Estimates, from a fitted model

# ML-estimated fundamental gap [electron-volts]; ML-estimated thermal conductivity λ [W/(m K)]; ML-estimated formation enthalpy [eV/atom]; ML-estimated mean atomic volume [Å³]
CdMo3Pr2S13 1.66, 1.25, -1.0, 23
AgBiPbS2.25Se0.75 0.68, 0.357, -0.34, 24
Mn2Fe5PO12 2.03, 4.33, -2.0, 11.1
IO2PPb 3.02, 0.91, -1.4, 21
CdGeLi2Te4 1.11, 1.65, -0.57, 30
Ba0.855Sr0.095Zn2P2 0.71, 1.86, -0.79, 22
FNa3O4W 5.07, 1.84, -2.4, 14.6
Al1.79Ga0.21O3 8.11, 11.7, -3.4, 8.8
Ta0.95V0.05O2F 3.83, 3.35, -3.2, 13.9
monoclinic Al4NiO10Rh2 (space group P2_1/c) 2.57, 6.4, -2.5, 9.4
As2BaNb2S11 1.72, 1.00, -0.8, 24
TaCu2.4Ag0.6Se4 2.29, 2.23, -0.55, 23
Nd0.8Bi0.2ZnAsO 1.17, 1.81, -1.7, 18.4
orthorhombic AlS3Yb (space group Pnma) 2.11, 1.60, -1.8, 20
BaRb2S4Sn 3.30, 0.88, -1.5, 31
La4S15SrTi4 1.16, 0.69, -2.0, 21
Ge6PbTe10 0.62, 0.69, -0.17, 31
LaBiO3 2.70, 1.42, -2.5, 16.5
CaMnO6W2 0.96, 3.52, -2.4, 11.8
Rb0.2K3.8SiO4 4.81, 1.05, -2.4, 17.7
cubic Ca0.24Cd3.76Te3Se (space group F-43m) 1.57, 1.60, -0.61, 32
Ga7Li3O12 4.78, 7.8, -2.3, 10.7
KAg2P0.95As0.05S4 2.89, 0.498, -0.59, 23
La0.96Gd0.04O2 4.20, 3.63, -3.3, 15.4